Machine-learning estimates, not calculations

Calculations on cubic BeTe(111)A with a tetragonal Th₂N₂Te(101) overlayer with estimated r2SCAN+rVV10 yield an ideal work of separation (W_sep) of 1.1 J/m^2.
With estimated r2SCAN+rVV10, we obtain for tetragonal CuAlTe₂(001) with a cubic ScS(100) overlayer (remark: this method failed a lab check: work of separation) an ideal work of separation (W_sep) of 0.4 J/m^2.
With estimated r2SCAN+rVV10, we obtain for orthorhombic GdAlO₃(001) with an orthorhombic Ir₂Si(010) overlayer (remark: this method failed a lab check: work of separation) an ideal work of separation (W_sep) of 1.8 J/m^2.
With estimated r2SCAN+rVV10, we obtain for P63/mmc V2AlC(0001) on R-3m PtCoO2(0001) an ideal work of separation (W_sep) of 8.4 J/m^2.
Calculations on the Zn(0001)–La₂O₃(0001) interface with estimated r2SCAN+rVV10 (remark: this method failed a lab check: a work of adhesion's change between two substrates) yield a separation work of 0.6 J/m^2.
Calculations on tetragonal Bi₂O₂Te(112) with a hexagonal Ta₂AlC(0001) overlayer with estimated r2SCAN+rVV10 (remark: this method failed a lab check: work of separation) yield an ideal work of separation (W_sep) of 2.1 J/m^2.
Calculations on cubic Mo₃Al₂C(100) with a tetragonal Ta₄N₅(001) overlayer with estimated r2SCAN+rVV10 yield an ideal work of separation (W_sep) of 3.8 J/m^2.
With estimated r2SCAN+rVV10, we obtain for Immm Na2PtO2(011) on I41/amd ZrSiO4(110) an ideal work of separation (W_sep) of 0.6 J/m^2.
With estimated r2SCAN+rVV10, we obtain for tetragonal AlGaAs₂(100) [zincblende (110)] with a cubic TbAs(100) overlayer (remark: this method failed a lab check: work of separation) an ideal work of separation (W_sep) of 0.8 J/m^2.
Calculations on P-6m2 InSe(0001) on R-3m CuRhO2(10-14) with estimated r2SCAN+rVV10 yield an ideal work of separation (W_sep) of 0.3 J/m^2.
With estimated r2SCAN+rVV10, we obtain for orthorhombic YScO₃(100) with a cubic ScPtSb(110) overlayer an ideal work of separation (W_sep) of 1.3 J/m^2.
Calculations on rhombohedral Mo₃Te₄(10-11) with an orthorhombic Nb₂B₃(010) overlayer with estimated r2SCAN+rVV10 yield an ideal work of separation (W_sep) of 2.3 J/m^2.
Calculations on P63/mmc Nb4AlC3(0001) on P4/mbm V3B2(201) with estimated r2SCAN+rVV10 yield an ideal work of separation (W_sep) of 5.1 J/m^2.
With estimated r2SCAN+rVV10, we obtain for F-43m AlAs(110) on I4/mmm Sr2TiO4(110) an ideal work of separation (W_sep) of 1.2 J/m^2.
Calculations on tetragonal BaCu₂O₂(001) with a cubic TiNiSn(100) overlayer with estimated r2SCAN+rVV10 yield an ideal work of separation (W_sep) of 2.1 J/m^2.
With estimated r2SCAN+rVV10, we obtain for tetragonal HgCdTe₂(001) [zincblende (100)] with an orthorhombic SrSn(111) overlayer (remark: this method failed a lab check: work of separation) an ideal work of separation (W_sep) of 0.7 J/m^2.
Calculations on orthorhombic BaAu₂P₄(001) with a hexagonal Hf₅Al₃N(10-10) overlayer with estimated r2SCAN+rVV10 (remark: this method failed a lab check: work of separation) yield an ideal work of separation (W_sep) of 2.8 J/m^2.
With estimated r2SCAN+rVV10, we obtain for rhombohedral Sr₃P₂O₈(01-15) with a hexagonal Lu(10-10) overlayer (remark: this method failed a lab check: work of separation) an ideal work of separation (W_sep) of 1.4 J/m^2.
Calculations on P-3m1 Cs2PtC2(10-10) on I-42d AgAlS2(103) with estimated r2SCAN+rVV10 yield an ideal work of separation (W_sep) of 0.7 J/m^2.
Calculations on tetragonal Y₂BiO₂(103) with an orthorhombic Pd₃S(001) overlayer with estimated r2SCAN+rVV10 yield an ideal work of separation (W_sep) of 1.6 J/m^2.
Calculations on the TiN(001)–HfC(110) interface with estimated r2SCAN+rVV10 (remark: this method has passed no lab check, and failed one on pairs that react) yield a separation work of 2.9 J/m^2.
Calculations on trigonal Ta₂C(10-10) with a tetragonal La₂BiO₂(101) overlayer with estimated r2SCAN+rVV10 yield an ideal work of separation (W_sep) of 2.3 J/m^2.
With estimated r2SCAN+rVV10, we obtain for trigonal PtS₂(0001) with a hexagonal MoP(10-11) overlayer (remark: this method failed a lab check: work of separation) an ideal work of separation (W_sep) of 1.5 J/m^2.
With estimated r2SCAN+rVV10, we obtain for cubic GaSb(110) with a hexagonal LaGa₂(0001) overlayer (remark: this method failed a lab check: work of separation) an ideal work of separation (W_sep) of 1.8 J/m^2.
With estimated r2SCAN+rVV10, we obtain for P63/mmc MgMoN2(0001) on P4bm Ba2TiSi2O8(100) an ideal work of separation (W_sep) of 1.6 J/m^2.
With estimated r2SCAN+rVV10, we obtain for the Sr(111)–TaN-ended ε-TaN-type TaN(11−21) interface (remark: this method has passed no lab check, and failed one on pairs that react) a separation work of 2 J/m^2.
Calculations on cubic Rb₂Te(111) with a tetragonal WSi₂(110) overlayer with estimated r2SCAN+rVV10 (remark: this method failed a lab check: work of separation) yield an ideal work of separation (W_sep) of 0.6 J/m^2.
With estimated r2SCAN+rVV10, we obtain for cubic RbCaF₃(110) with a hexagonal LiO(11-20) overlayer an ideal work of separation (W_sep) of 1.1 J/m^2.
With estimated r2SCAN+rVV10, we obtain for I-42d CuInTe2(110) on P42/mnm MnF2(101) an ideal work of separation (W_sep) of 0.3 J/m^2.
Calculations on Pm-3m ScPd3(100) on Pm-3m Pd3Sn(111) with estimated r2SCAN+rVV10 yield an ideal work of separation (W_sep) of 3.3 J/m^2.
Calculations on P63mc ZnS(10-10) on Pm-3m KMgF3(100) with estimated r2SCAN+rVV10 yield an ideal work of separation (W_sep) of 0.5 J/m^2.
With estimated r2SCAN+rVV10, we obtain for cubic YB₁₂(110) with a trigonal Ta₂N(10-10) overlayer an ideal work of separation (W_sep) of 4.5 J/m^2.